According to ML-HSE06, Sr₃BiScO₆ (010) (C2/c, No. 15) (from the bulk band edges) has an ionization potential (IP) of 3.66 eV. At the ML-r2SCAN level, Bi₂Mg₉Te₆ (100) (C2, No. 5) (from the bulk band edges) shows an ionization potential (IP) of 5.37 eV. According to ML-r2SCAN, the (11-2) surface of CaHfV2O8 (C2/m) (from the bulk band edges) has an ionization potential (IP) of 7.95 eV. According to ML-HSE06, Si₂O₅ (102) (P2₁, No. 4) (from the bulk band edges) has an ionization potential (IP) of 9.77 eV. According to ML-r2SCAN, the (211) surface of Ag2MgSiS4 (Pbam) (from the bulk band edges) has an ionization potential (IP) of 6.05 eV. At the ML-r2SCAN level, a (102)-oriented surface of ZnGa₂Se₄ (zinc gallium selenide) (I-4, No. 82) (from the bulk band edges) shows an ionization potential (IP) of 6.35 eV. At the ML-r2SCAN level, the (0001) surface of Ca2YB2N4Cl (P-3m1) (from the bulk band edges) shows an ionization potential (IP) of 6.25 eV. According to ML-r2SCAN+rVV10, MgCaSe₂ (110) (I-42d, No. 122) (from the bulk band edges) has an ionization potential (IP) of 5.94 eV. According to ML-HSE06, CaS₃O₁₀ (001) (P2₁/c, No. 14) (from the bulk band edges) has an ionization potential (IP) of 10.22 eV. According to ML-r2SCAN, AgScSnSeS₂ (010) (Cmcm, No. 63) (from the bulk band edges) has an ionization potential (IP) of 4.78 eV. According to ML-HSE06, a (110)-oriented surface of CuGaSe₂ (copper gallium diselenide) (I-42d, No. 122) (from the bulk band edges) has an ionization potential (IP) of 5.61 eV. At the ML-r2SCAN level, RbAsO₃ (001) (P2₁2₁2₁, No. 19) (from the bulk band edges) shows an ionization potential (IP) of 6.73 eV. According to ML-HSE06, BaCa₂FeH₈ (10-11) (P-3m1, No. 164) (from the bulk band edges) has an ionization potential (IP) of 4.19 eV. According to ML-r2SCAN+rVV10, K₃LiMgP₁₄ (101) (P1, No. 1) (from the bulk band edges) has an ionization potential (IP) of 4.37 eV. According to ML-r2SCAN, La₂CdPdO₆ (100) (P2₁/c, No. 14) (from the bulk band edges) has an ionization potential (IP) of 5.30 eV. At the ML-r2SCAN level, the (001) surface of Ag3SnAs7 (P21/m) (from the bulk band edges) shows an ionization potential (IP) of 4.60 eV. At the ML-r2SCAN+U level, Cu₂FeF₉ (01-13) (P-3m1, No. 164) (from the bulk band edges) shows an ionization potential (IP) of 10.14 eV. According to ML-r2SCAN, Ba₂VN₃ (010) (C2/c, No. 15) (from the bulk band edges) has an ionization potential (IP) of 2.12 eV. According to ML-HSE06, RbSbMoW₃O₁₂ (11-22) (P312, No. 149) (from the bulk band edges) has an ionization potential (IP) of 5.87 eV. According to ML-r2SCAN, BaCuZr₂O₆ (001) (I4/mmm, No. 139) (from the bulk band edges) has an ionization potential (IP) of 4.17 eV. According to ML-HSE06, the (110) surface of CaVAs2O8 (P21/c) (from the bulk band edges) has an ionization potential (IP) of 8.29 eV. According to ML-r2SCAN, Y₂Zn₂Se₅ (001) (C2/m, No. 12) (from the bulk band edges) has an ionization potential (IP) of 5.98 eV. At the ML-HSE06 level, CuZn(OH)₃Cl (10-1) (P2₁/m, No. 11) (from the bulk band edges) shows an ionization potential (IP) of 7.22 eV. According to ML-r2SCAN+rVV10, the (100) surface of Ag2HfS3 (C2/m) (from the bulk band edges) has an ionization potential (IP) of 5.40 eV.